# Predictions of a model fitted to DFT

ML-r²SCAN run on AlFe3Bi4F24 (P2_1, #4) finished: elastic constant (C11) = 72 GPa
ML-r²SCAN run on LaTi4Pd2 (R-3m, #166) finished: longitudinal sound speed = 4.67 km/s